Surrogate-model predictions

ML-predicted HSE06 predicts that the As_{Si}–Zn_{C} pair in 4H-silicon carbide (remark: shallow levels aren't counted) has a transition level above valence band (+1/0) of 0.74 eV.
surrogate HSE06 predicts that the Ge_{Si}–Sn_{Hf} pair in HfSiO4 (hafnium silicate) [I41/amd] (remark: shallow levels aren't counted) has a transition level above valence band (+1/0) of 0.23 eV.
ML-predicted HSE06 gives Mg on Si's site next to interstitial Fe in diamond cubic Si [Fd-3m] (remark: shallow levels aren't counted) a transition level above valence band (0/-1) of 0.69 eV.
ML-HSE06 predicts that the As_{O}–Sn_{Hf} pair in m-hafnium oxide (remark: shallow levels aren't counted) has a transition level above valence band (-1/-3) of 4.9 eV.
surrogate HSE06 predicts that Be on B's site next to Zr on B's site in BN [F-43m] (remark: shallow levels aren't counted) has a transition level above valence band (0/-1) of 5.37 eV.
estimated HSE06 gives the K_{Hf}–O_{i} pair in ordered Hf0.5Zr0.5O2 [Pc] (ordered alloy structure) (remark: shallow levels aren't counted) a transition level above valence band (-3/-5) of 2.71 eV.
ML-predicted HSE06 gives the Sr_{Al}–Va_{O} pair in α-alumina (remark: shallow levels aren't counted) a transition level above valence band (0/-1) of 5.1 eV.
ML-predicted HSE06 gives Se on O's site next to interstitial O in α-quartz SiO2 [P3221] (remark: shallow levels aren't counted) a transition level above valence band (+1/0) of 2.3 eV.